Estimates from a network trained on simulations for real and hypothetical materials

Crystal & Space group & Functional & Result \\
\hline
HfZrGe & P-62m & ML-r2SCAN, quasi-harmonic to first order & mean linear thermal expansion at 300 K by r2SCAN 7.6 10⁻⁶/K \\
IrAg$_{6}$Zn$_{5}$ & P$\bar{3}$m1, trigonal & ML-r2SCAN, quasi-harmonic to first order & mean linear thermal expansion at 300 K by r2SCAN 19.0 10⁻⁶/K \\
Gd$_{3}$CuSnS$_{7}$ & P6$_{3}$, hexagonal & ML-r2SCAN & mean linear thermal expansion at 300 K 11.8 ppm/K \\
Cr2FeNi & Fm-3m & ML-r2SCAN, quasi-harmonic to first order & mean linear thermal expansion at 300 K by r2SCAN 12.1 10⁻⁶/K \\
InSbO4 & P2/c & ML-r2SCAN, quasi-harmonic to first order & mean linear thermal expansion at 300 K by r2SCAN 4.7 10⁻⁶/K \\
fcc tin & - & ML-r2SCAN & mean linear thermal expansion at 300 K 21.3 ppm/K \\
Zr$_{2}$TaC$_{2}$ & P$\bar{3}$m1, trigonal & ML-r2SCAN, quasi-harmonic to first order & mean linear thermal expansion at 300 K by r2SCAN 5.3 10⁻⁶/K \\
Tb$_{3}$FeB$_{7}$ & Cmcm, orthorhombic & ML-r2SCAN, quasi-harmonic to first order & mean linear thermal expansion at 300 K by r2SCAN 7.1 10⁻⁶/K \\